Estimates from a network trained on simulations for possibly hypothetical materials:

| Crystal | Method | Remark | Formation energy [eV/atom] |
|---|---|---|---|
| a-Ga0.09Ge0.44Te0.34S0.13 | ML-r²SCAN+rVV10 | a learned potential made the glass | -0.06 |
| a-Zn0.68Ge0.16W0.16O1.48 | ML-r²SCAN+rVV10 | a learned potential made the glass | -1.79 |